Task: estimate the ML-r2SCAN with HSE06 band edges result for an O-site vacancy (V(O)) in scheelite-type lanthanum orthoarsenate (at the chemical potential limit most favorable to the defect) (remark: further charges may be stable).
Answer: energy of defect formation with the Fermi level at the gap centre 0.80 eV

Q: What does ML-r2SCAN+U+rVV10 and HSE06 give for NiP2F12 [P-1]?
A: The electronic contribution to the dielectric constant is 2.00.

Task: estimate the ML-r2SCAN+rVV10 result for NaSrCu8F18 [R-3].
Answer: bulk modulus B_0 86 GPa

Task: estimate the ML-DFT (r2SCAN) result for the (221) orthorhombic N₄OSiThY₂ surface [Cmc2₁, orthorhombic].
Answer: γ_surf 1.46 J/m²